Estimates for ideal, clean interfaces

formula & theory & remark & work of separation [J/m²] \\
\hline
Be (0001) on a TlBr (110) substrate & ML-r²SCAN+rVV10 & this method failed a lab check: work of separation & 0.45 \\
Ag$_3$AsS$_4$ (110) on an AgCd$_2$GaS$_4$ (110) substrate & ML-r²SCAN+rVV10 & - & 0.69 \\
film of Li (110) on Mo$_2$C (110) & ML-r²SCAN+rVV10 & this method has passed no lab check, and failed one on pairs that react & 2.45 \\
Ti$_2$Se (010) on a FePd (101) substrate & ML-r²SCAN+rVV10 & - & 2.96 \\
NdMg$_2$ (111) on a Ru (0001) substrate & ML-r²SCAN+rVV10 & - & 3.49 \\
CaAg (111) on a RuB$_2$ (100) substrate & ML-r²SCAN+rVV10 & - & 2.47 \\
Pt (111) on a Xe (111) substrate & ML-r²SCAN+rVV10 & this method failed a lab check: work of separation & 0.34 \\
film of Ni (001) on Ni$_2$Si (210) & ML-r²SCAN+rVV10 & this method has passed no lab check, and failed one on pairs that react & 4.3 \\
TmOI (001) on a WS$_2$ (0001) substrate & ML-r²SCAN+rVV10 & - & 0.25 \\
Hf$_2$S (10-12) on a Cu$_3$Sn (001) substrate & ML-r²SCAN+rVV10 & - & 2.92 \\
Cmcm Y3Ge4(001) on P6/mmm ThNi2(10-11) & ML-r²SCAN+rVV10 & - & 2.72 \\
F-43m BN(110) on Pnma Sn2S3(001) & ML-r²SCAN+rVV10 & - & 0.37 \\
film of Ga (010) on Pd$_2$Si (10−11) & ML-r²SCAN+rVV10 & this method has passed no lab check, and failed one on pairs that react & 2.42 \\
BaMg$_2$Bi$_2$ (0001) on a MgMoN$_2$ (0001) substrate & ML-r²SCAN+rVV10 & - & 2.04 \\
CoPt (100) on a Ba$_3$SnO (100) substrate & ML-r²SCAN+rVV10 & - & 2.43 \\
Pb(001) on KCl(110) (rock salt structure) & ML-r²SCAN+rVV10 & this method failed a lab check: a work of adhesion's change between two substrates & 0.28 \\